Estimates for ideal, clean interfaces

{"formula": "CoSi2(111) (Fm-3m) on a TaSb2(10-1) (C2/m) substrate", "xc": "ML-estimated r2SCAN+rVV10", "work of separation W_sep [J m⁻²]": 1.46}
{"formula": "CaSnO3(0001) (R-3) on a LaCrO3(110) (Pnma) substrate", "xc": "ML-estimated r2SCAN+rVV10", "work of separation W_sep [J m⁻²]": 1.65}
{"formula": "P63/mmc Os(10-10) on P4/mmm TiAlN2(110) [rock salt (100)]", "xc": "ML-estimated r2SCAN+rVV10", "work of separation W_sep [J m⁻²]": 3.09}
{"formula": "Ti2AlN(0001) (P63/mmc) on an Ag2BaSnS4(100) (I222) substrate", "xc": "ML-estimated r2SCAN+rVV10", "remark": "this method failed a lab check: work of separation", "work of separation W_sep [J m⁻²]": 2.93}
{"formula": "Na3OCl(110) (Pm-3m) on a LiI(100) (Fm-3m) substrate", "xc": "ML-estimated r2SCAN+rVV10", "work of separation W_sep [J m⁻²]": 0.3}
{"formula": "W(100) (Im-3m) on a BeO(10-10) (P63mc) substrate", "xc": "ML-estimated r2SCAN+rVV10", "remark": "this method failed a lab check: work of separation", "work of separation W_sep [J m⁻²]": 1.51}
{"formula": "Ta(111) (Im-3m) on an AlInP2(001) (P-4m2) [zincblende (100)] substrate", "xc": "ML-estimated r2SCAN+rVV10", "remark": "this method failed a lab check: work of separation", "work of separation W_sep [J m⁻²]": 3.49}
{"formula": "Fm-3m NiSi2(111) on Pm-3m RuAl(111)", "xc": "ML-estimated r2SCAN+rVV10", "work of separation W_sep [J m⁻²]": 5.29}
{"formula": "TiAl(110) (P4/mmm) on a Re(0001) (P63/mmc) substrate", "xc": "ML-estimated r2SCAN+rVV10", "work of separation W_sep [J m⁻²]": 4.43}
{"formula": "Pnma NdRhO3(001) on Pnma SrSnO3(001)", "xc": "ML-estimated r2SCAN+rVV10", "work of separation W_sep [J m⁻²]": 3.09}
{"formula": "HfN(100) (Fm-3m) on a Ti3AlC2(0001) (P63/mmc) substrate", "xc": "ML-estimated r2SCAN+rVV10", "work of separation W_sep [J m⁻²]": 2.57}
{"formula": "Ni3Se2(10-11) (R32) on a CdSe(100) (F-43m) substrate", "xc": "ML-estimated r2SCAN+rVV10", "remark": "this method failed a lab check: work of separation", "work of separation W_sep [J m⁻²]": 0.98}
{"formula": "WP2(021) (Cmc21) on a ZrH2(101) (I4/mmm) substrate", "xc": "ML-estimated r2SCAN+rVV10", "work of separation W_sep [J m⁻²]": 2.44}
{"formula": "Ta2Si(211) (I4/mcm) on a TiC(100) (Fm-3m) substrate", "xc": "ML-estimated r2SCAN+rVV10", "work of separation W_sep [J m⁻²]": 3.21}
{"formula": "I4/mcm Co2B(101) on Pnma TiB(101)", "xc": "ML-estimated r2SCAN+rVV10", "work of separation W_sep [J m⁻²]": 4.63}
{"formula": "Ta5B6(010) (Cmmm) on an AgCu2PS4(110) (Pmn21) substrate", "xc": "ML-estimated r2SCAN+rVV10", "remark": "this method failed a lab check: work of separation", "work of separation W_sep [J m⁻²]": 1.49}
{"formula": "Fd-3m LiGa(100) on Pnma YCuS2(100)", "xc": "ML-estimated r2SCAN+rVV10", "remark": "this method failed a lab check: work of separation", "work of separation W_sep [J m⁻²]": 0.85}
{"formula": "B(01-12) (R-3m) on a SrIn2P2(0001) (P63/mmc) substrate", "xc": "ML-estimated r2SCAN+rVV10", "work of separation W_sep [J m⁻²]": 2.33}
{"formula": "Ba(110) in contact with rutile-structured RuO2(110)", "xc": "ML-estimated r2SCAN+rVV10", "remark": "this method has passed no lab check, and failed one on pairs that react", "work of separation W_sep [J m⁻²]": 3.15}
{"formula": "Nb3Au(100) (Pm-3n) on a Ta5Ge3(110) (I4/mcm) substrate", "xc": "ML-estimated r2SCAN+rVV10", "work of separation W_sep [J m⁻²]": 4.23}
{"formula": "MgAl2O4(111) (Fd-3m) on a CaNb2O4(010) (Pbcm) substrate", "xc": "ML-estimated r2SCAN+rVV10", "work of separation W_sep [J m⁻²]": 2.92}
{"formula": "PtSe2(0001) (P-3m1) on a 6H SiC(0001)B substrate", "xc": "ML-estimated r2SCAN+rVV10", "remark": "this method failed a lab check: work of separation", "work of separation W_sep [J m⁻²]": 0.79}
{"formula": "RuO2(100) (P42/mnm) on an YSi2(10-10) (P6/mmm) substrate", "xc": "ML-estimated r2SCAN+rVV10", "work of separation W_sep [J m⁻²]": 3.93}
{"formula": "V6C5(0001) (P3112) on an YRh2(111) (Fd-3m) substrate", "xc": "ML-estimated r2SCAN+rVV10", "work of separation W_sep [J m⁻²]": 4.25}
{"formula": "TiAl(101) on MgF2(110) (rutile structure)", "xc": "ML-estimated r2SCAN+rVV10", "remark": "this method failed a lab check: a work of adhesion's change between two substrates", "work of separation W_sep [J m⁻²]": 0.68}
{"formula": "SnO2(100) (P42/mnm) on a BaMg2Sb2(10-11) (P-3m1) substrate", "xc": "ML-estimated r2SCAN+rVV10", "work of separation W_sep [J m⁻²]": 0.97}
{"formula": "YTaO4(010) (P2/c) on a Mg2V2O7(001) (P-1) substrate", "xc": "ML-estimated r2SCAN+rVV10", "work of separation W_sep [J m⁻²]": 1.85}
{"formula": "CuInS2(101) (I-42d) on a KCuO2(010) (Cmcm) substrate", "xc": "ML-estimated r2SCAN+rVV10", "work of separation W_sep [J m⁻²]": 0.24}
{"formula": "Co2FeAl(110) (Fm-3m) on a Gd2BiO2(101) (I4/mmm) substrate", "xc": "ML-estimated r2SCAN+rVV10", "work of separation W_sep [J m⁻²]": 1.68}
{"formula": "LaZn(110) (Pm-3m) on a SrTiO3(100) (Pm-3m) substrate", "xc": "ML-estimated r2SCAN+rVV10", "remark": "this method failed a lab check: work of separation", "work of separation W_sep [J m⁻²]": 2.33}
{"formula": "LaPd3(111) (Pm-3m) on a NbN(10-10) (P-6m2) substrate", "xc": "ML-estimated r2SCAN+rVV10", "work of separation W_sep [J m⁻²]": 1.94}
{"formula": "Cu3Al(100) (Pmmn) on a ThNi2(10-10) (P6/mmm) substrate", "xc": "ML-estimated r2SCAN+rVV10", "work of separation W_sep [J m⁻²]": 3.16}